Surrogate-model predictions

Within ML-predicted r2SCAN+rVV10, a Ba (110)/CaF2 (110) stack (remark: this method failed a lab check: a work of adhesion's change between two substrates) is found to have a work of interfacial separation per unit area of 0.44 J/m2. Within ML-predicted r2SCAN+rVV10, Cmcm HfTe5(010) on I4/mmm VNi3(001) is found to have an interface separation energy of 1.73 J/m2. sillenite Bi12SiO20 (100) covered by rock-salt InTe (100) was studied in ML-predicted r2SCAN+rVV10 (remark: this method failed a lab check: work of separation), where its interface separation energy equals 0.68 J/m2. Within ML-predicted r2SCAN+rVV10, tetragonal Fe2B (001) covered by orthorhombic Ni2Ge (001) is found to have an interface separation energy of 4.36 J/m2. zircon-type ZrSiO4 (100) covered by cubic HfPdSn (100) was studied in ML-predicted r2SCAN+rVV10, where its interface separation energy equals 1.36 J/m2. Within ML-predicted r2SCAN+rVV10, Fd-3m Ge(110) on Pnnm FeAs2(010) is found to have an interface separation energy of 1.39 J/m2. Within ML-predicted r2SCAN+rVV10, cubic CrN (100) covered by rhombohedral Ni3S2 (10-11) (remark: this method failed a lab check: work of separation) is found to have an interface separation energy of 1.57 J/m2. V(110) on PtCoO2(01−12) (delafossite structure) was studied in ML-predicted r2SCAN+rVV10 (remark: this method has passed no lab check, and failed one on pairs that react), where its work of interfacial separation per unit area equals 4.57 J/m2.